Compound, Space group, Case, Theory, Remark, Result
calcium hafnium manganese oxide Ca3Hf3Mn2O12, C2/m, -, ML-GW (G0W0 from HSE06), -, predicted E_g 3.8 eV
calcium scandium sulfide CaSc2S4, Pnma, "O substitutional on S, optimal growth conditions for forming the defect", ML-r2SCAN with HSE06 band edges, further charges may be stable, formation energy with the Fermi level at midgap 1.0 eV